Compound & Symmetry & Method & Bulk resistivity at room temperature [micro-ohm cm] \\
\hline
rhombohedral TaNb3C4 & R3c & ML-PBEsol & 25 \\